ML estimates for real and hypothetical materials

KBaVO4 (Pnma, No. 62), (0 0 1) facet by ML-r2SCAN+rVV10 → specific surface energy 0.6 J m⁻²
LiBaGa3N4 (P2/m, No. 10), (0 0 1) facet by ML-r2SCAN → specific surface energy 0.9 J m⁻²
CoTa3 (P63/mmc), (10-12) surface by ML-r2SCAN → specific surface energy 2.8 J m⁻²
SrCaAs2 (Imm2, No. 44), (1 5 0) facet by ML-r2SCAN → specific surface energy 0.7 J m⁻²
Ce2MgGe2 (P4/mbm), (211) surface by ML-r2SCAN → specific surface energy 1.1 J m⁻²
GePuF8 (P-43m, No. 215), (1 1 0) facet by ML-r2SCAN+rVV10 → specific surface energy 0.4 J m⁻²
K2Mg3Zn9Cu6Au5 (P4/mmm), (112) surface by ML-r2SCAN → specific surface energy 0.8 J m⁻²
Tm5Ru2 (C2/c, No. 15), (1 1 0) facet by ML-r2SCAN → specific surface energy 1.3 J m⁻²
RbSn (P21/c, No. 14), (1 0 1) facet by ML-r2SCAN → specific surface energy 0.2 J m⁻²
ErSi16Mo8S2 (P4mm), (100) surface by ML-rev-vdW-DF2 → specific surface energy 2.0 J m⁻²
ZnScTe (R-3m), (10-17) surface by ML-r2SCAN → specific surface energy 0.4 J m⁻²
Fr2SbH (Cmcm), (130) surface by ML-r2SCAN → specific surface energy 0.1 J m⁻²